Surrogate-model predictions

crystal; space group; case; theory; remark; result
bixbyite In₂O₃; -; Mg_In-B_In complex; estimated HSE06; shallow levels aren't counted; E(+/0) - E_VBM 0.67 eV
beta-Ga2O3; C2/m; Al on Ga's site next to Ta on Ga's site; ML-predicted HSE06; shallow levels aren't counted; E(2+/+) - E_VBM 3.33 eV
wurtzite ZnO; P63mc; Sc on Zn's site next to Ti on Zn's site; ML-HSE06; shallow levels aren't counted; E(3+/2+) - E_VBM 1.85 eV
rutile SnO₂; P4₂/mnm, #136; Liᵢ-As_O complex; ML-predicted HSE06; shallow levels aren't counted; E(4+/2+) - E_VBM 1.04 eV
h-BN; P63/mmc; W on B's site next to interstitial F; ML-predicted HSE06; shallow levels aren't counted; E(0/-) - E_VBM 4.79 eV
wurtzite GaN; P6₃mc, #186; K_Ga-C_Ga complex; ML-estimated HSE06; shallow levels aren't counted; E(+/0) - E_VBM 0.85 eV
cubic Y2O3; Ia-3; C on O's site next to interstitial Cu; surrogate HSE06; shallow levels aren't counted; E(+/0) - E_VBM 2.88 eV
rutile TiO₂; P4₂/mnm, #136; Hᵢ-I_O complex; ML-HSE06; shallow levels aren't counted; E(4+/2+) - E_VBM 0.63 eV
α-quartz GeO₂; P3₁21, #152; Kᵢ-C_O complex; ML-predicted HSE06; shallow levels aren't counted; E(0/-) - E_VBM 3.54 eV
HfZrO₄; Pc, #7; Naᵢ-Cd_Zr complex, alloy in an ordered configuration; ML-HSE06; shallow levels aren't counted; E(2+/+) - E_VBM 0.38 eV
zinc-blende ZnSe; F-43m; C on Se's site next to Si on Se's site; ML-estimated HSE06; shallow levels aren't counted; E(2+/0) - E_VBM 0.25 eV
quartz (SiO₂); P3₂21, #154; Re_Si-B_Si complex; ML-predicted HSE06; shallow levels aren't counted; E(2+/+) - E_VBM 1.52 eV